ML-DFT (r2SCAN) gives the (20-1) surface plane of Sc<sub>6</sub>Ge<sub>2</sub>PS<sub>3</sub> (C2/m, monoclinic) a surface energy of 0.87 J/m2.
ML-r²SCAN+rVV10 gives AgMg2GaS4 (Pmn21) an electron effective mass of 0.256 m_e.
ML-DFT (r2SCAN) gives Rb<sub>3</sub>Au<sub>4</sub> (Cmcm, orthorhombic) a formation energy of -0.31 eV/atom.
ML-r²SCAN with HSE06 band edges predicts that N on P's site in InP (F-43m) (in the growth that favours it most) (remark: further charges may be stable) has a formation energy with Fermi level in mid gap of 1.56 eV.
ML-RPBE predicts that the (0001) surface of UPt3 (R-3m) has an adsorption energy of O by RPBE of -0.70 eV.
ML-r²SCAN with HSE06's shift predicts that amorphous Mg80Zr11Si9 oxide (remark: a learned potential made the glass; this method failed a lab check) has a predicted Tauc gap of 5.07 eV.
an ML model of a dielectric-dependent hybrid + spin-orbit coupling predicts that the β-In<sub>0.5</sub>Al<sub>1.5</sub>O<sub>3</sub>/β-Al<sub>0.25</sub>In<sub>0.25</sub>Ga<sub>1.5</sub>O<sub>3</sub> interface grown on β-In<sub>0.25</sub>Ga<sub>1.75</sub>O<sub>3</sub>(−201) (remark: this method failed a lab check) has a hole barrier from the first layer into the second of -0.22 eV.
ML-r²SCAN with HSE06 band edges gives interstitial H in Cu2MoO4 (Fddd) (remark: further charges may be stable) a transition level above valence band (0/-1) of 1.67 eV.
ML-r²SCAN+U gives the (010) surface plane of V<sub>2</sub>Si<sub>6</sub>W<sub>3</sub>O<sub>22</sub> (P2<sub>1</sub>, monoclinic) (from the bulk band edges) an ionization potential of 5.64 eV.
ML-DFT (r2SCAN) predicts that Cs<sub>2</sub>Mo<sub>5</sub>O<sub>16</sub> (C2/c, monoclinic) has a formation energy of -2.16 eV/atom.
ML-r²SCAN+rVV10 gives La<sub>5</sub>In<sub>5</sub>Te<sub>6</sub>S<sub>9</sub> (P1, triclinic) (remark: without LO-TO splitting) a highest zone-center phonon of 331 cm-1.
ML-r²SCAN+rVV10 gives GeSi5 (P-3m1) (temperature: 300) a mean lattice thermal conductivity with one isotope of each element at 300 K by the Boltzmann equation in r2SCAN of 72 W/(m K).
ML-DFT (r2SCAN) predicts that the (001) surface plane of Ba<sub>7</sub>Zr<sub>3</sub>Se<sub>2</sub> (I4/mmm, tetragonal) has an adsorption energy of H by r2SCAN of -0.74 eV.
ML-r²SCAN+rVV10 gives CaMg<sub>2</sub>Bi<sub>2</sub>(0001)/CaS(100) (remark: this method failed a lab check) a work of separation of 0.71 J/m².
ML-DD-RSH-CAM gives Al on Mg's site in SrMg2S3 (P-3m1) (remark: further charges may be stable) a transition level above valence band (0/-1) of 3.73 eV.
ML-hybrid DFT (HSE06) predicts that Co(NO<sub>3</sub>)<sub>2</sub>·2H<sub>2</sub>O (P2<sub>1</sub>/c, monoclinic) has an electronic permittivity of 2.56.
ML-DFT (PBEsol) gives the (111) surface of Sr2Tm3Ru2 (C2/c) a work function of 2.52 eV.
ML-r²SCAN+rVV10 gives Nb in dilute solid solution in elemental phosphorus (Cmce, orthorhombic) a heat of solution from its element of 0.20 eV.
ML-r²SCAN+rVV10 gives Ag<sub>2</sub>HgP<sub>8</sub> (P2<sub>1</sub>/c, monoclinic) a predicted band gap of 0.75 eV.
ML-DFT (r2SCAN) gives MgTiTa<sub>2</sub>O<sub>8</sub> (Cmmm, orthorhombic) an electronic permittivity by r2SCAN of 5.15.
ML-DFT (r2SCAN) predicts that InW on amorphous Al2O3 (remark: a learned potential made the glass; this method failed a lab check) has an effective work function of 4.12 eV.
ML-DFT (r2SCAN) predicts that a neutral vacant O site in SrLa<sub>4</sub>Ti<sub>4</sub>O<sub>15</sub> (P-3c1, trigonal) (O-rich conditions) has a formation energy of 5.74 eV.
ML-RPBE predicts that the (120) surface plane of ZnInAsSe (Pmn2<sub>1</sub>, orthorhombic) has an adsorption energy of OOH by RPBE of 3.89 eV.
ML-DFT (r2SCAN) predicts that amorphous Al44Ta33Si17Fe6 oxide (remark: a learned potential made the glass) has a static dielectric constant of 10.0.
ML-hybrid DFT (HSE06) predicts that P on Al's site in Al2AsP (I-42d) (remark: further charges may be stable) has a transition level above valence band (+1/0) of 1.42 eV.
ML-r²SCAN with HSE06's shift predicts that a-SiGeO<sub>x</sub>N<sub>y</sub> (Si:Ge = 69:31, O:N = 65:35) (remark: a learned potential made the glass; this method failed a lab check) has a predicted Tauc gap of 4.45 eV.
ML-DFT (r2SCAN) gives B<sub>25</sub>Ge<sub>7</sub>Y<sub>68</sub> metallic glass (remark: a learned potential made the glass) a density of 4.47 g/cm³.
ML-DFT (r2SCAN) gives Ca3AlAs3 (Pnma) an electron effective mass of 0.40 m_e.
ML-DFT (r2SCAN) predicts that amorphous Se52Al37Y11 oxide (remark: a learned potential made the glass) has a predicted gap with tail states of 3.46 eV.
ML-r²SCAN+rVV10 with HSE06 band edges gives ZrSi<sub>2</sub>(010) deposited on SrZnO<sub>2</sub>(001) (remark: this method failed a lab check) an electron barrier of 0.45 eV.
ML-r²SCAN with HSE06 band edges predicts that a vacant F site in SbBrF<sub>2</sub> (P2<sub>1</sub>, monoclinic) (under the most favorable growth conditions for the defect) (remark: further charges may be stable) has a formation energy with Fermi level in mid gap of 0.86 eV.
ML-r²SCAN+U predicts that Li<sub>4</sub>Be<sub>3</sub>V<sub>3</sub>O<sub>12</sub>I (P-43n, cubic) has a static dielectric constant of 6.9.